Estimates, from a fitted model

Columns: ML-estimated band-gap energy [eV]; ML-estimated maximum zone-centre phonon frequency [cm⁻¹]
GaP0.31Sb0.69 | 1.0 338
Cd0.57Zn0.5S0.43Se0.5 | 2.2 312
H3MnTl | 2.0 1241
TlAsS1.96O0.04 (P2_1/c) | 2.1 433
CrC3Cl15 | 3.1 1147
Sm6KSbTe11 | 0.76 180
Tl5Se2.88S0.12 | 0.52 193
PbRuClO2 (Cmcm) | 1.1 681
YSmO3 | 5.4 615
HoCo0.9Ga0.1O3 | 1.7 675
NaNdIn4Te8 (Fddd) | 1.0 202
Tl3AlS3 (P21/m) | 1.9 449
InCdAsS | 1.1 284
Bi0.22SSb1.78Te2 | 0.40 207
W0.31Se1.2Mo0.69O0.8 | 1.4 617
AgCl0.98Br0.02 | 3.2 125